{"compound": "Hf2WO6 (hafnium tungsten oxide)", "space_group": "Pbcn, No. 60", "method": "ML-hybrid DFT (HSE06)", "predicted minimum vertical gap between the valence and conduction bands [eV]": 1.74}
{"compound": "BaTaReO7 (barium tantalum rhenium oxide)", "space_group": "R-3, No. 148", "method": "ML-r2SCAN+U", "predicted minimum vertical gap between the valence and conduction bands [eV]": 3.47}
{"compound": "Li4Be3O5 (lithium beryllium oxide)", "space_group": "Imm2, No. 44", "method": "ML-HSEsol", "predicted minimum vertical gap between the valence and conduction bands [eV]": 7.30}
{"compound": "InBi2Te2Se2Cl", "space_group": "P-1, No. 2", "method": "ML-r2SCAN+rVV10", "predicted minimum vertical gap between the valence and conduction bands [eV]": 1.18}
{"compound": "C14H14IMnO6", "space_group": "P21", "method": "ML-hybrid DFT (HSE06)", "predicted minimum vertical gap between the valence and conduction bands [eV]": 4.15}
{"compound": "C6H5BF2O2", "space_group": "P2_1/c, No. 14", "method": "ML-hybrid DFT (HSE06)", "predicted minimum vertical gap between the valence and conduction bands [eV]": 4.55}
{"compound": "K5SnAs3 (potassium tin arsenide)", "space_group": "P2_1/c, No. 14", "method": "ML-hybrid DFT (HSE06)", "predicted minimum vertical gap between the valence and conduction bands [eV]": 1.28}
{"compound": "CrGe2S4", "space_group": "C2", "method": "ML-hybrid DFT (HSE06)", "predicted minimum vertical gap between the valence and conduction bands [eV]": 1.69}
{"compound": "Cs2Rb3I12Br8", "space_group": "P1", "method": "ML-hybrid DFT (HSE06)", "predicted minimum vertical gap between the valence and conduction bands [eV]": 1.58}
{"compound": "Er2(SO3)3", "space_group": "P6_3/m, No. 176", "method": "ML-DFT (r2SCAN)", "remark": "4f levels left out", "predicted minimum vertical gap between the valence and conduction bands [eV]": 5.01}
{"compound": "Rb2Y2USe6 (rubidium yttrium uranium selenide)", "space_group": "C2/m, No. 12", "method": "ML-DFT (r2SCAN)", "predicted minimum vertical gap between the valence and conduction bands [eV]": 0.95}
{"compound": "K2NiF4", "space_group": "I4/mmm", "method": "ML-r2SCAN+U+rVV10", "predicted minimum vertical gap between the valence and conduction bands [eV]": 5.21}
{"compound": "NaTlSeS", "space_group": "I4/mcm, No. 140", "method": "ML-r2SCAN+rVV10", "predicted minimum vertical gap between the valence and conduction bands [eV]": 0.75}
{"compound": "Cu2O(GeO4)", "space_group": "P-1, No. 2", "method": "ML-hybrid DFT (HSE06)", "predicted minimum vertical gap between the valence and conduction bands [eV]": 1.88}
{"compound": "Na5Am2Ni5O12 (sodium americium nickel oxide)", "space_group": "C2/m, No. 12", "method": "ML-DFT (r2SCAN)", "predicted minimum vertical gap between the valence and conduction bands [eV]": 0.36}
{"compound": "Ra2WRe2O12 (radium tungsten rhenium oxide)", "space_group": "Ccc2, No. 37", "method": "ML-DFT (PBEsol)", "predicted minimum vertical gap between the valence and conduction bands [eV]": 2.70}